Ag₂CaCu₂Si₂ [R3̄m] | ML-r2SCAN | bare plasma frequency ωpl 5.77 eV
CsNaBe2As2 [Cm], temperature: 300 | ML-r2SCAN | isotropic average of the lattice thermal conductivity tensor at room temperature without isotopic disorder (phonon Boltzmann equation, r2SCAN meta-GGA) 3.8 W m⁻¹ K⁻¹